crystal & theory & remark & electron barrier from the first layer into the second [eV] \\
\hline
β-Al$_{0.5}$In$_{0.25}$Ga$_{1.25}$O$_{3}$/β-AlIn$_{x}$Ga$_{1-x}$O$_{3}$ (x = 0.25) interface, (010) orientation, at the in-plane lattice constant of β-Ga$_{2}$O$_{3}$ & an ML model of a dielectric-dependent hybrid + SOC & this method failed a lab check & 0.40 \\
β-Al1.25In0.25Ga0.5O3/β-Al0.5In0.25Ga1.25O3 on β-Al0.75In0.5Ga0.75O3(−201) & an ML model of a dielectric-dependent hybrid + SOC & this method failed a lab check & -0.45 \\
La$_{0.5}$Bi$_{0.5}$Al$_{0.5}$Lu$_{0.5}$O$_{3}$/CaHf$_{x}$Ti$_{1-x}$O$_{3}$ (x = 0.5) interface, (001) orientation, at the in-plane lattice constant of NdScO$_{3}$ & an ML model of a dielectric-dependent hybrid + SOC & this method failed a lab check & 0.03 \\
β-(Al$_{x}$Ga$_{1-x}$)$_{2}$O$_{3}$ (x = 0.75)/β-Al$_{x}$In$_{1-x}$GaO$_{3}$ (x = 0.5) interface, (−201) orientation, at the in-plane lattice constant of β-Ga$_{2}$O$_{3}$ & an ML model of a dielectric-dependent hybrid + SOC & this method failed a lab check & -1.12 \\
β-AlGaO3/β-AlIn0.25Ga0.75O3 on β-Al1.25In0.25Ga0.5O3(−201) & an ML model of a dielectric-dependent hybrid + SOC & this method failed a lab check & -0.21 \\
β-AlIn$_{x}$Ga$_{1-x}$O$_{3}$ (x = 0.5)/β-(Al$_{x}$Ga$_{1-x}$)$_{2}$O$_{3}$ (x = 0.375) interface, (−201) orientation, at the in-plane lattice constant of β-Al$_{1.25}$Ga$_{0.75}$O$_{3}$ & an ML model of a dielectric-dependent hybrid + SOC & this method failed a lab check & 0.48 \\
β-(In$_{x}$Ga$_{1-x}$)$_{2}$O$_{3}$ (x = 0.125)/β-(Al$_{x}$Ga$_{1-x}$)$_{2}$O$_{3}$ (x = 0.625) interface, (001) orientation, at the in-plane lattice constant of β-AlGaO$_{3}$ & an ML model of a dielectric-dependent hybrid + SOC & this method failed a lab check & 1.43 \\
BaSn$_{x}$Ge$_{1-x}$O$_{3}$ (x = 0.75)/SrZr$_{x}$Hf$_{1-x}$O$_{3}$ (x = 0.75) interface, (001) orientation, at the in-plane lattice constant of SrZrO$_{3}$ & an ML model of a dielectric-dependent hybrid + SOC & this method failed a lab check & 3.46 \\
SrSnO3/Ba0.5Pb0.5Zr0.5Ge0.5O3 on SrZr0.75Ge0.25O3(001) & an ML model of a dielectric-dependent hybrid + SOC & this method failed a lab check & 1.26 \\
LaGa$_{x}$Sc$_{1-x}$O$_{3}$ (x = 0.75)/La$_{0.5}$Y$_{0.5}$Al$_{0.75}$Sc$_{0.25}$O$_{3}$ interface, (001) orientation, at the in-plane lattice constant of K$_{0.5}$Ag$_{0.5}$TaO$_{3}$ & an ML model of a dielectric-dependent hybrid + SOC & this method failed a lab check & 0.25 \\
β-Al1.5Ga0.5O3/β-Al0.25In0.25Ga1.5O3 on β-Ga2O3(010) & an ML model of a dielectric-dependent hybrid + SOC & this method failed a lab check & -1.47 \\
β-Al$_{0.25}$In$_{0.5}$Ga$_{1.25}$O$_{3}$/β-(In$_{x}$Ga$_{1-x}$)$_{2}$O$_{3}$ (x = 0.125) interface, (−201) orientation, at the in-plane lattice constant of β-Al$_{1.5}$Ga$_{0.5}$O$_{3}$ & an ML model of a dielectric-dependent hybrid + SOC & this method failed a lab check & 0.06 \\